ML estimates for known or invented materials

When Mg replacing Ca (Mg_{Ca}) in CaAl2Si2O8 (No. 2) is calculated with ML-r²SCAN with HSE06 band edges (remark: further charges may be stable), the transition level ε(0/−) measured from the VBM is 6.47 eV. We ran ML-HSE06 on S on the Cd site (S_{Cd}) in Cd2SeS (No. 156) (remark: further charges may be stable) and found that its transition level ε(0/−) measured from the VBM is 1.38 eV.